Surrogate-model predictions

compound & system & functional & binding energy (positive if they attract) (Fermi level at the valence band's top) [eV] \\
\hline
zinc-blende BAs & complex of F replacing an As atom and a Ga atom occupying a B site & ML-predicted HSE06 & 0.92 \\